Surrogate-model predictions

* Im-3m W(100) on Immm V3B4(001): ML-r2SCAN+rVV10 work of separation (WoS) 5.14 J/m^2
* hexagonal CrSb(10-10)/orthorhombic RuSb2(010) junction: ML-r2SCAN+rVV10 (remark: this method failed a lab check: work of separation) work of separation (WoS) 1.41 J/m^2
* orthorhombic YSi(010)/hexagonal Nb3Te4(10-10) junction: ML-r2SCAN+rVV10 work of separation (WoS) 1.84 J/m^2
* tetragonal FePt(101)/β-Ta2N(11-2-1) junction: ML-r2SCAN+rVV10 work of separation (WoS) 4.07 J/m^2